Rough figures, taken from calculations and perturbed at random.

If approximate HSE is used for a complex of Nb replacing Hf and Ca replacing Hf in baddeleyite-type HfO2 (remark: the host may rearrange around Ca_Hf–Nb_Hf(+1)), the resulting metastable (+/0) CTL below the CBM is 4.69 eV.
The approximate HSE value of the metastable (-/2-) CTL below the CBM for a complex of an O-site vacancy and B replacing Si in Hf1 O4 Si1 (No. 141) is 0.24 eV.
We report the approximate HSE metastable (+/0) CTL below the CBM for a complex of a substitutional Mg atom and a substitutional Mg atom in diamond (C) as about 4.3 eV.
The approximate HSE prediction for the metastable (+/0) CTL below the CBM of a complex of an O self-interstitial and Nb replacing Zr in monoclinic ZrO2 (remark: Nb_Zr–O_i(+1) is lower with its parts further apart) is 2.8 eV.
In the approximate HSE description of Ge on Al's site next to La on Al's site in α-Al2O3 (R-3c) (remark: some electrons of Ge_Al–La_Al(-3) may be the host's own), the metastable (2-/3-) CTL below the CBM is 0.32 eV.
Property: metastable (3+/2+) CTL below the CBM; system: a complex of an O-site vacancy and Ga replacing Zn in wurtzite ZnO; approximate HSE value: about 0.99 eV.
Checked the approximate HSE metastable (0/-) CTL below the CBM for P on Te's site next to a vacancy of Zn in ZnTe (F-43m) (remark: P_Te–v_Zn can rearrange into a lower defect) and got 1.91 eV.
When a complex of H in an interstitial position and B replacing Ge in zinc-blende Si0.5Ge0.5 (modeled as an ordered alloy) is treated with approximate HSE, the metastable (-/2-) CTL below the CBM is about 0.7 eV.
The approximate HSE prediction for the metastable (0/-) CTL below the CBM of a complex of Ge replacing Al and Ge replacing Al in wurtzite AlN (No. 186) is about -0.01 eV.
